Estimated by a model fitted to DFT

Task: estimate the estimated r²SCAN+rVV10 result for P-6m2 MoC(10-10) on Pm-3m Ca3BiN(110) (remark: this method failed a lab check: work of separation).
Answer: interfacial work of separation 1.33 J m-2

Task: estimate the estimated r²SCAN+rVV10 result for the Ca3GeO(121)/AlGaAs2(100) [zincblende (110)] interface.
Answer: interfacial work of separation 1.26 J m-2

Task: estimate the estimated r²SCAN+rVV10 result for the Pd2Ge(11-21)/rhombohedral MoS2(0001) interface (remark: this method failed a lab check: work of separation).
Answer: interfacial work of separation 0.64 J m-2

Task: estimate the estimated r²SCAN+rVV10 result for Pm-3n V3Ge(100) on I41/a ZrGeO4(001) (remark: this method failed a lab check: work of separation).
Answer: interfacial work of separation 2.55 J m-2